Predictions of a model fitted to DFT (not simulated directly).

| compound | space group | case | functional | remark | result |
|---|---|---|---|---|---|
| Pt3Au on amorphous HfO2 with 4.5 O/nm² between them | - | - | ML-r²SCAN | a learned potential made the glass | ideal work of separation with unrelaxed surfaces 2.2 J m-2 |
| Sc2WRe3 | Cmmm | (010) surface | an ML model of the study of adsorption in HSE06+D4 (starting from r2SCAN's structures) | - | HSE06-D4 Ead of O -2.7 eV |
| a-In₂O₃–SnO₂–WO₃–MgO (62.6 mol% In₂O₃, 19.5 mol% SnO₂, 9.8 mol% WO₃, 8.1 mol% MgO) | - | - | ML-r2SCAN+rVV10 | a learned potential made the glass | ΔEf -1.9 eV atom⁻¹ |
| a-Al₂O₃–MgO–SiO₂–B₂O₃ (24.8 mol% Al₂O₃, 38.2 mol% MgO, 34.4 mol% SiO₂, 2.5 mol% B₂O₃) | - | - | ML-r2SCAN+rVV10 | a learned potential made the glass | density (d) 2.8 g cm⁻³ |
| MgSO3 | P21/c | at 300 K | ML-r²SCAN | - | isotope-pure lattice thermal conductivity (LTC) 6 W/mK |
| orthorhombic ScGe₂ (010) on tetragonal LaCuOSe (100) | - | - | ML-r2SCAN+rVV10 | this method failed a lab check | interfacial work of separation 1.3 J m-2 |
| amorphous Sb54Si7Se39 | - | - | ML-r2SCAN+D3 | a learned potential made the glass | predicted band gap excluding tail states 1.2 eV |
| tetragonal Mo₇Re₃Pt | I4mm, #107 | - | ML-r²SCAN | - | elastic shear modulus 125 GPa |
| a-Bi₂O₃–BaO (57.5 mol% Bi₂O₃, 42.5 mol% BaO) | - | - | ML-r²SCAN | a learned potential made the glass | static dielectric constant 18 |
| amorphous Ti58B31Hf11 | - | - | ML-r²SCAN | a learned potential made the glass; the modulus is about 15% above a fully relaxed glass's | Young's modulus E 151 GPa |
| tetragonal MgZrPd₂V₂In₂ | P-4m2, #115 | - | ML-r²SCAN | - | predicted bandgap 0.0 eV |
| trigonal YHf₃TaP₃N₃ (0001) | P-3m1, #164 | - | ML-GGA-PBEsol | - | surface formation energy 0.9 J m-2 |